Surrogate-model predictions

Zr5Ge3(10-10) (P63/mcm)/ZrGe2(021) (Cmcm) junction by ML-predicted r2SCAN+rVV10 -> work of separation 2.92 J/m²
IrGe4(10-11) (P3121)/ZnCl2(110) (Pna21) junction by ML-predicted r2SCAN+rVV10 (remark: this method failed a lab check: work of separation) -> work of separation 0.41 J/m²
Pnma LaInO3(100) on P-4m2 Ga2AsP(112) [zincblende (110)] by ML-predicted r2SCAN+rVV10 -> work of separation 1.38 J/m²
Fm-3m YP(100) on Fm-3m NaCl(100) by ML-predicted r2SCAN+rVV10 (remark: this method failed a lab check: work of separation) -> work of separation 0.79 J/m²
Cu(100) (Fm-3m)/ScAuSn(100) (F-43m) junction by ML-predicted r2SCAN+rVV10 (remark: this method failed a lab check: work of separation) -> work of separation 2.27 J/m²
Pm-3m SrMg(100) on Fm-3m ScAs(100) by ML-predicted r2SCAN+rVV10 -> work of separation 1.17 J/m²
P4/mbm Hf3Si2(100) on Pm-3m CoGa(110) by ML-predicted r2SCAN+rVV10 -> work of separation 3.42 J/m²
RuAl(110) (Pm-3m)/Ti3InN(110) (Pm-3m) junction by ML-predicted r2SCAN+rVV10 -> work of separation 4.74 J/m²
Ga(010)–rutile-structured SnO2(110) interface by ML-predicted r2SCAN+rVV10 (remark: this method failed a lab check: a work of adhesion's change between two substrates) -> work of separation 1.72 J/m²
YCu5(10-10) (P6/mmm)/Ge4As2Te7(0001) (R-3m) junction by ML-predicted r2SCAN+rVV10 (remark: this method failed a lab check: work of separation) -> work of separation 1.57 J/m²
MnPt(110) (P4/mmm)/Sr2Sn(001) (Pnma) junction by ML-predicted r2SCAN+rVV10 (remark: this method failed a lab check: work of separation) -> work of separation 1.93 J/m²
P63/mmc K3P(10-10) on Cm ScAl3N4(010) [wurtzite (11-20)] by ML-predicted r2SCAN+rVV10 -> work of separation 0.76 J/m²